At the ML-r2SCAN level, a dilute Sc solute in In (space group I4/mmm) shows a dissolution energy from the elemental solute of -0.90 eV.
According to ML-r2SCAN+rVV10, CaZrAs2PbO10 (space group P1, #1) has a shear modulus G of 46.7 GPa.